Machine-learning estimates for known or invented materials:

We ran ML-HSE06 on an As atom occupying a Si lattice site in orthorhombic ZnSiN2 (space group Pna2_1) (remark: further charges may be stable) and found that its ε(0/+) − Ev is 3.99 eV.

We ran ML-HSE06 on orthorhombic Sc4SnGeC (space group Cmcm) and found that its predicted Eg is 0.00 eV.